Within ML-r²SCAN+rVV10 with HSE06 band edges, a hexagonal ZrNi3(10-11) contact on HfO2(010) (Pbca) (remark: this method failed a lab check) is found to have a Φ_Bp of 4.5 eV.

Within ML-r²SCAN+rVV10 with HSE06 band edges, a tetragonal Pt3Ge(112) contact on cubic C(110) (remark: this method failed a lab check) is found to have a Φ_Bp of 1.1 eV.

a C15 ScNi2(111) contact on paraelectric BaAl2O4(0001) was studied in ML-r²SCAN+rVV10 with HSE06 band edges (remark: this method failed a lab check), where its Φ_Bp equals 4.8 eV.

Within ML-r²SCAN+rVV10 with HSE06 band edges, a fcc Cu(110) contact on orthorhombic GaO2H(100) (remark: this method failed a lab check) is found to have a Φ_Bp of 4.8 eV.